Crystal	Theory	Remark	Result
Fm3̄m MgO(100)/R3̄m NaTmS₂(101̄4) stack	ML-r2SCAN+rVV10 with HSE06 band edges	4f levels left out	VBM of MgO relative to NaTmS₂ -1.5 eV
P6₃mc PbI₂(0001) [4H polytype]/P4/nmm PbClF(001) stack	ML-r2SCAN+rVV10 with HSE06 band edges	-	VBM of PbI₂ relative to PbClF 1.5 eV
R3̄ CaSnO₃(0001)/P3̄m1 CaMg₂As₂(0001) stack	ML-r2SCAN+rVV10 with HSE06 band edges	-	VBM of CaSnO₃ relative to CaMg₂As₂ -4.3 eV
P3₁21 BeF₂(101̄1)/Fd3̄m La₂Zr₂O₇(110) stack	ML-r2SCAN+rVV10 with HSE06 band edges	-	VBM of BeF₂ relative to La₂Zr₂O₇ -4.2 eV
R3̄m NaInSe₂(101̄4)/P6₃/mmc MgMoN₂(0001) stack	ML-r2SCAN+rVV10 with HSE06 band edges	-	VBM of NaInSe₂ relative to MgMoN₂ -2.2 eV
F4̄3m CdTe(100)/P6₃/mmc BaAgP(101̄0) stack	ML-r2SCAN+rVV10 with HSE06 band edges	-	VBM of CdTe relative to BaAgP -1.1 eV
P-3m1 CaMg2As2(10-11) on Pna21 BiInO3(010)	ML-r2SCAN+rVV10 with HSE06 band edges	-	VBM of CaMg₂As₂ relative to BiInO₃ 2.1 eV
Pn3̄m Cu₂O(110)/Pnma YCrO₃(100) stack, coincidence cell 3	ML-r2SCAN+rVV10 with HSE06 band edges	-	VBM of Cu₂O relative to YCrO₃ 1.5 eV